Estimates, from a fitted model

# ML-estimated formation enthalpy [eV atom⁻¹]
HfMo5: -0.07
mercury dihydride: 0.26
CsLi2MnSe4As: -0.9
NbAs0.94P0.06: -0.75
Sr4Sb2O: -1.7
VAl: -0.26
Ta5Ge3: -0.40
CaCrO(SO4): -2.4
Sn4Tl2O9: -1.7
BaC: -0.17
Mn2Nb3V3: -0.11
Ca5Sn3: -0.71
CdBr2O6: -0.33
CeSi2O6: -3.3
CaH3Br5: -1.2
PdTeO3: -0.9
thallium(III) chloride: -0.8
DyHo3S4: -2.3
RbBrO2F2: -1.2
BaPdO2: -1.9
Co4B3: -0.29
Eu3AuS6: -1.7
Rh0.5025Ni0.1675Se2: -0.40
Mg4ZrO6: -3.3